{"compound": "monoclinic RuHoSr2O6", "space_group": "P2_1/c", "system": "(10-1) surface plane, from the bulk band edges", "method": "ML-HSE06", "remark": "4f levels left out", "ionization energy [eV]": 6.32}
{"compound": "orthorhombic GaInBa2Se5", "space_group": "Cmc2_1", "system": "(132) surface plane, from the bulk band edges", "method": "ML-r²SCAN+rVV10", "ionization energy [eV]": 5.33}
{"compound": "monoclinic Cu3PSe2S2", "space_group": "Pc", "system": "(101) surface plane, from the bulk band edges", "method": "ML-r²SCAN", "ionization energy [eV]": 4.97}
{"compound": "hexagonal AgI", "space_group": "P6_3mc", "system": "(0001) surface plane, from the bulk band edges", "method": "ML-r²SCAN+rVV10", "ionization energy [eV]": 6.10}
{"compound": "orthorhombic ZrNI", "space_group": "Pmmn", "system": "(021) surface plane, from the bulk band edges", "method": "ML-r²SCAN+rVV10", "ionization energy [eV]": 5.74}
{"compound": "trigonal Re2BRhF14", "space_group": "P3m1", "system": "(0001) surface plane, from the bulk band edges", "method": "ML-r²SCAN", "ionization energy [eV]": 8.06}
{"compound": "monoclinic InLaSrS4", "space_group": "P2_1/m", "system": "(011) surface plane, from the bulk band edges", "method": "ML-r²SCAN+rVV10", "ionization energy [eV]": 5.26}
{"compound": "tetragonal ordered LiSb0.25As0.75", "space_group": "I-4", "system": "(103) surface plane, from the bulk band edges", "method": "ML-HSE06", "ionization energy [eV]": 4.51}
{"compound": "ScCrO4Cl", "space_group": "C2/m", "system": "(10-1) surface, from the bulk band edges", "method": "ML-HSE06", "ionization energy [eV]": 9.09}
{"compound": "rhombohedral Fe2O3", "space_group": "R-3c", "system": "(0001) surface plane, from the bulk band edges", "method": "ML-HSE06", "ionization energy [eV]": 6.10}
{"compound": "Ga2TiO5", "space_group": "Cmc21", "system": "(110) surface, from the bulk band edges", "method": "ML-r²SCAN", "ionization energy [eV]": 7.27}
{"compound": "tetragonal Hg6Rb2S7", "space_group": "P4_2nm", "system": "(100) surface plane, from the bulk band edges", "method": "ML-r²SCAN", "ionization energy [eV]": 5.28}
{"compound": "trigonal NbMg2LaN4", "space_group": "P3_121", "system": "(01-12) surface plane, from the bulk band edges", "method": "ML-r²SCAN", "ionization energy [eV]": 4.24}
{"compound": "monoclinic Hg3Cu2S4", "space_group": "C2/c", "system": "(010) surface plane, from the bulk band edges", "method": "ML-r²SCAN", "ionization energy [eV]": 5.34}
{"compound": "orthorhombic Zr2NaAcN4", "space_group": "Cmcm", "system": "(130) surface plane, from the bulk band edges", "method": "ML-r²SCAN", "ionization energy [eV]": 3.09}
{"compound": "rhombohedral GeSbTe3", "space_group": "R-3", "system": "(10-14) surface plane, from the bulk band edges", "method": "ML-HSE06", "ionization energy [eV]": 4.90}